Values estimated by a neural network for known or invented materials

ML-r2SCAN+rVV10 with HSE06 band edges run on I4/m CsAgO(110) on Fd-3m Ge(110) finished: conduction-band offset (CsAgO minus Ge) = 0.55 eV
ML-r2SCAN+rVV10 with HSE06 band edges run on Cmc21 Al4CS4(010)/Cmcm CsCuO(110) interface finished: conduction-band offset (Al4CS4 minus CsCuO) = -1.29 eV
ML-r2SCAN+rVV10 with HSE06 band edges run on C2/m As2Te3(001)/R-3m MgCAs2(01-12) interface finished: conduction-band offset (As2Te3 minus MgCAs2) = -0.79 eV
ML-r2SCAN+rVV10 with HSE06 band edges run on P-3m1 MgAl2C2(10-11)/P42/nmc HfO2(100) interface, lattice match 2 finished: conduction-band offset (MgAl2C2 minus HfO2) = -0.17 eV
ML-r2SCAN+rVV10 with HSE06 band edges run on P4/nmm Bi2OS2(001)/I-42d AgGaS2(101) interface finished: conduction-band offset (Bi2OS2 minus AgGaS2) = -1.24 eV
ML-r2SCAN+rVV10 with HSE06 band edges run on R-3c RhF3(0001)/P21/m TiS3(10-1) interface finished: conduction-band offset (RhF3 minus TiS3) = 0.84 eV
ML-r2SCAN+rVV10 with HSE06 band edges run on Fm-3m PbSe(111) on Fm-3m CaF2(111) finished: conduction-band offset (PbSe minus CaF2) = -3.49 eV
ML-r2SCAN+rVV10 with HSE06 band edges run on Fm-3m HfO2(110)/P42/nmc ZrTe2(100) interface finished: conduction-band offset (HfO2 minus ZrTe2) = 2.14 eV
ML-r2SCAN+rVV10 with HSE06 band edges run on Fm-3m K2S(111)/Fm-3m Xe(111) interface finished: conduction-band offset (K2S minus Xe) = 0.45 eV
ML-r2SCAN+rVV10 with HSE06 band edges run on C2221 BaNb2O6(001) on I-42d CuAlSe2(101) finished: conduction-band offset (BaNb2O6 minus CuAlSe2) = -1.10 eV
ML-r2SCAN+rVV10 with HSE06 band edges run on I-42d MgGeP2(100)/R-3m GeSb2Te4(0001) interface finished: conduction-band offset (MgGeP2 minus GeSb2Te4) = 1.18 eV
ML-r2SCAN+rVV10 with HSE06 band edges run on R-3c GaBO3(10-11)/R-3m NaErS2(10-14) interface, lattice match 3 (remark: 4f levels left out) finished: conduction-band offset (GaBO3 minus NaErS2) = 0.33 eV
ML-r2SCAN+rVV10 with HSE06 band edges run on F-43m CdTe(100) on P-3m1 La2O2Se(0001), fit 2 finished: conduction-band offset (CdTe minus La2O2Se) = -1.52 eV
ML-r2SCAN+rVV10 with HSE06 band edges run on P63mc CdSe(0001)B/P63/mmc Sc2O2S(0001) interface finished: conduction-band offset (CdSe minus Sc2O2S) = -1.42 eV
ML-r2SCAN+rVV10 with HSE06 band edges run on P21/m TiS3(001)/Fddd BaAu2P4(001) interface finished: conduction-band offset (TiS3 minus BaAu2P4) = -0.15 eV
ML-r2SCAN+rVV10 with HSE06 band edges run on P212121 As2O5(101)/R-3m GeSb2Te4(0001) interface finished: conduction-band offset (As2O5 minus GeSb2Te4) = 0.23 eV
ML-r2SCAN+rVV10 with HSE06 band edges run on I-42m Cu2CdGeSe4(001) on P42/mnm RuIn3(100) finished: conduction-band offset (Cu2CdGeSe4 minus RuIn3) = -0.11 eV
ML-r2SCAN+rVV10 with HSE06 band edges run on P3121 Te(10-10)/I4/mmm Bi2O2Se(103) interface finished: conduction-band offset (Te minus Bi2O2Se) = 0.26 eV
ML-r2SCAN+rVV10 with HSE06 band edges run on I4/mmm Ba2ZrS4(110)/I-42d CuGaSe2(110) interface finished: conduction-band offset (Ba2ZrS4 minus CuGaSe2) = -1.04 eV
ML-r2SCAN+rVV10 with HSE06 band edges run on Ama2 Sr2GeSe4(010)/F-43m GaAs(111)A interface, lattice match 2 finished: conduction-band offset (Sr2GeSe4 minus GaAs) = -0.17 eV
ML-r2SCAN+rVV10 with HSE06 band edges run on Fm-3m HfO2(111) on P63/mmc LiO(0001) finished: conduction-band offset (HfO2 minus LiO) = -1.82 eV
ML-r2SCAN+rVV10 with HSE06 band edges run on I41/amd SrCu2O2(100) on P63/mmc LaSeF(10-12) finished: conduction-band offset (SrCu2O2 minus LaSeF) = 0.85 eV
ML-r2SCAN+rVV10 with HSE06 band edges run on R-3m NaInS2(10-14) on Pnma SrIn2O4(001) finished: conduction-band offset (NaInS2 minus SrIn2O4) = 0.27 eV
ML-r2SCAN+rVV10 with HSE06 band edges run on P4bm Ba2TiSi2O8(100)/P63mc ZnO(11-20) interface finished: conduction-band offset (Ba2TiSi2O8 minus ZnO) = 2.01 eV
ML-r2SCAN+rVV10 with HSE06 band edges run on P-3m1 MgBr2(0001)/R-3m KErTe2(10-14) interface (remark: 4f levels left out) finished: conduction-band offset (MgBr2 minus KErTe2) = 0.31 eV
ML-r2SCAN+rVV10 with HSE06 band edges run on Pnma CsPbBr3(010)/Pnnm RuP2(101) interface finished: conduction-band offset (CsPbBr3 minus RuP2) = 0.37 eV
ML-r2SCAN+rVV10 with HSE06 band edges run on P3121 Te(10-10)/P42/mnm SnO2(110) interface finished: conduction-band offset (Te minus SnO2) = 0.73 eV
ML-r2SCAN+rVV10 with HSE06 band edges run on F-43m AlP(110)/I4/mmm Ba2SnO4(001) interface, lattice match 2 finished: conduction-band offset (AlP minus Ba2SnO4) = -0.64 eV
ML-r2SCAN+rVV10 with HSE06 band edges run on P-3m1 Ag2BaS2(0001)/F-43m GaAs(110) interface finished: conduction-band offset (Ag2BaS2 minus GaAs) = 0.11 eV
ML-r2SCAN+rVV10 with HSE06 band edges run on F-43m SiGe(110) on P-4m2 InGaAs2(100) [zincblende (110)] finished: conduction-band offset (SiGe minus InGaAs2) = 0.80 eV
ML-r2SCAN+rVV10 with HSE06 band edges run on F-43m GaAs(111)B on I-42m Cu2ZnGeS4(001) finished: conduction-band offset (GaAs minus Cu2ZnGeS4) = 0.93 eV
ML-r2SCAN+rVV10 with HSE06 band edges run on P63mc ZnO(10-10)/R-3m RbNdS2(0001) interface (remark: 4f levels left out) finished: conduction-band offset (ZnO minus RbNdS2) = -2.85 eV